Approximate values from a learned model for real and hypothetical materials (not first-principles results):

Task: estimate the ML-r2SCAN+U result for LiMgCo2O4 in Imma.
Answer: predicted E_gap 1.1 eV

Q: What does ML-DFT-r2SCAN give for triclinic NbTeO5 in No. 1?
A: The mh* is 2.6 m₀.

Task: estimate the ML-DFT-r2SCAN result for the (001) surface of CrS in Cmcm.
Answer: γ_surf 0.7 J/m2

Task: estimate the ML-r2SCAN+rVV10 with HSE06 band edges result for the rutile-type TiO2(100)–AgMg(110) interface.
Answer: n-type Schottky barrier 0.3 eV